These calculated values have been blurred a little, so none is exact.

With approximate r2SCAN (VASP, relaxed, force limit: 0.01), the segregation energy relative to the bulk for an amorphous Ti0.33(Si,Ge)0.67 contact on Si0.5Ge0.5 (sample 4) with P in place of the plane-1 Si atom at site 3 (adjacent to 2 Ti, 2 Ge and 2 Si) is about -0.4 eV.
For diffusion of oxygen-site sulfur via oxygen vacancies in zircon-type HfSiO4 (I41/amd, No. 141, q=0) (remark: At the highest saddle the closed shell isn't the lowest electronic state), we find the approximate HSE06 hybrid DFT maximum saddle-point energy of jumps in which the solute moves to be 3.83 eV.
The approximate r2SCAN+rVV10 functional places the work of separation per unit area for cubic PrMg2(100) on a tetragonal Si3Ge(110) [diamond structure (100)] substrate (remark: this method failed a lab check: work of separation) at about 3.1 J/m^2.
This section concerns cubic YNiBi(110)/cubic La2Zr2O7(110), whose VBM of the film relative to the substrate in approximate r2SCAN+rVV10 with HSE06 band edges is about 4.53 eV.
For S in place of N at the interface of In0.25Ga0.75N on GaN(0001) (0.95×10¹⁴ per cm²), the segregation energy from bulk In0.25Ga0.75N at the approximate r2SCAN meta-GGA level of theory is about -0.1 eV.
The approximate r2SCAN+rVV10 with HSE06 band edges value of the p-type Schottky barrier for a monoclinic TaSe3(001) contact on SiO2(100) [I-42d] (remark: this method failed a lab check: a barrier's change between two metals on one substrate) is 4.73 eV.
For a system consisting of the vacancy-arsenic pair (Vac_Si–As_Si) in alpha-quartz SiO2 (remark: As_Si–v_Si(-5) can rearrange into a lower defect; the host may rearrange around As_Si–v_Si(-5); As_Si–v_Si(-5) may not be converged), the approximate r2SCAN meta-GGA metastable (4-/5-) CTL above the VBM is 5.13 eV.
Q: What is the approximate HSE06 hybrid DFT (2+/+) CTL above the VBM for Mg on Si's site next to O on C's site in 4H-SiC (P63mc) (remark: at or just beyond a band edge in HSE06)? A: 0.2 eV.
[approximate HSE06 hybrid DFT] The maximum saddle-point energy of jumps in which the solute moves for Sn migration by the vacancy mechanism in TiO2 (P42/mnm, rutile, on Ti's site, paired with a vacancy of Ti, charge -4) is 2.09 eV.
Approximate r2SCAN meta-GGA metastable (0/-) CTL above the VBM for the oxygen-sulfur pair (O_i–S_O) in low quartz (SiO2): about 4.07 eV.
Here the metastable (4+/3+) CTL above the VBM for the nitrogen-aluminum pair (N_O–Al_La) in hexagonal La2O3 (P-3m1, No. 164) is given by approximate r2SCAN meta-GGA as 1.39 eV.
In this work, the ΔE_seg (bulk Si → interface) for Al in place of Ge or Si at the interface of Si0.5Ge0.5 on Si(001) (1.69×10¹⁴ per cm²) (remark: the alloy is an ordered stand-in) at the approximate r2SCAN meta-GGA level is -0.29 eV.
For Ga for Si in plane 3 (site 1, with 3 Ge and 1 Si as neighbours) at a contact of amorphous Ti0.50(Si,Ge)0.50 on Si0.5Ge0.5, sample 4, the approximate r2SCAN (VASP, relaxed, force limit: 0.01) segregation energy relative to the bulk is -0.6 eV.
The approximate HSE06 hybrid DFT prediction for the metastable (-/2-) CTL above the VBM of the nitrogen-barium pair (N_O–Ba_Hf) in monoclinic HfO2 (P21/c, No. 14) is 4.0 eV.
Property: n-type Schottky barrier; system: LaCu2 on InP(001) (remark: this method failed its lab check); approximate r2SCAN with HSE06 band edges value: about -0.32 eV.
